Estimates, from a fitted model

For each compound: ML-estimated mean atomic volume [Å³/atom]; ML-estimated Debye temperature θ_D [K]; ML-estimated bulk modulus [gigapascals]; ML-estimated α_L [10⁻⁶ K⁻¹]; ML-estimated maximum zone-centre phonon frequency [cm⁻¹]
Ga₂In₂Na₂Te₇: 32.5 151 20.4 16.4 240
BaSrGeS4: 26.3 233 34.6 14.8 430
DyTa2FeO8: 11.94 432 173 6.2 864
AlB₄Mo: 8.68 910 239 7.1 906
TmCoGe2O7: 11.89 447 137 8.0 888
FeCr₂Ba₄S₆F₄ (Pnma, #62): 20.6 283 59 14.1 469
GdZrGe: 23.1 284 79 9.7 222
Ca₃Zr₇N₁₅: 12.40 564 165 8.3 868